# Properties predicted by machine learning (not simulated directly)

formula; symmetry; method; effective mass of holes [m_0]
H4HfN6O3Se; R3m; ML-r²SCAN+rVV10; 3.3
AlBH4K2N8O2; P21/c; ML-r²SCAN+rVV10; 8.7
Cd4MgNi3O16Ru4; Imma; ML-DFT-r2SCAN; 2.92
AcBa2O6Sb; R3m; ML-DFT-r2SCAN; 2.81
SbAsSeS2; P21; ML-DFT-r2SCAN; 1.16
C14H12N2NiO2; P21/c; ML-r²SCAN+rVV10; 6.5
C4H4CoHf2O6Si2; C2/c; ML-r²SCAN+rVV10; 10.9
AgCaFMnO4; C2/c; ML-r²SCAN+U; 3.6